Calculated results with some random noise added

Crystal  System  Theory  Result
wurtzite GaN  Cd on Ga's site next to F on N's site  approximate HSE06  energy lowering upon pairing, Cd_Ga(-1) + F_N(0) → Cd_Ga–F_N(-1) 0.7 eV
alpha-quartz SiO2  C-on-Si substitution with the Ga_Si substitutional defect as its nearest neighbour  approximate HSE06  binding energy evaluated at mid-gap 0.73 eV